# Surrogate-model predictions for materials that may not exist

When the (121) surface of Sc6SiTe2 in Pnma is calculated with ML-DFT (r2SCAN), the r²SCAN ΔE$_{ads}$(S) is -3.9 eV. When N$_{\mathrm{As}}$ in PtSi$_{3}$As$_{2}$ in P1 is calculated with ML-DD-RSH-CAM (remark: further charges may be stable), the (+/0) charge transition level above the VBM is 0.0 eV. We ran ML-r²SCAN+rVV10 on MgAl$_{2}$Se$_{2}$S$_{2}$ in R-3m and found that its CBM effective mass is 0.4 m₀. We ran ML-r²SCAN+rVV10 with HSE06 band edges on K2PtCl6(110) covered by CdZnTe2(100) [zincblende (110)] and found that its VBO (film − the substrate) is 2.4 eV.